Neural-network predictions (not simulated directly).

ML-r2SCAN predicts that orthorhombic intermetallic Ag3Au2Zn [Cmmm] has a light transmittance τ_v of a 10 nm layer of 49.7 %. ML-r2SCAN predicts that tetragonal intermetallic Nb2VCo9 [P4/mmm] has an interband ε_2 at 1.25 eV of 39.3. ML-r2SCAN gives orthorhombic CaHfMn4Se8 (calcium hafnium manganese selenide) [Ibam] a Debye velocity of 1.90 km s⁻¹. ML-r2SCAN predicts that tetragonal intermetallic Hf4AgIn3 [I4/mmm] has a g(E_F) of 0.642 per eV per atom. ML-r²SCAN with HSE06 band edges gives the P(Si) defect in orthorhombic InSi2P [Pca21] (Δμ at the growth limit of lowest defect ΔH_f) (remark: further charges may be stable) a formation energy at the VBM for charge state -1 of 2.69 eV. ML-r2SCAN gives Ho3Ta5B18 [R32] (remark: 4f moments left out) a net magnetic moment μ of 0.000 μ_B/atom. ML-r2SCAN gives CaNi2Al [I4/mmm] a density of 4.54 g/cm3. ML-r2SCAN gives tetragonal intermetallic Zr12TiIn3 [P4/mmm] an avg. Im ε_inter for λ from 800 to 2500 nm of 53.7. ML-r²SCAN + SOC gives tetragonal NbVGaSbIr2 [I-42d] a valence-band spin-splitting energy of 0.04 meV. ML-r2SCAN gives SrCa8Ga4Ag6 [C2] a density of states at the Fermi energy of 0.534 per eV per atom. ML-r2SCAN gives rhombohedral intermetallic Pd2NiCu3 [R-3m] (remark: probably metallic, and in good metals electrons carry most of the heat) a κ_L,min of 1.03 W/m-K. ML-r2SCAN gives Mg2ZrGa3 [P-3m1] a Re(ε) at 633 nm of -0.6.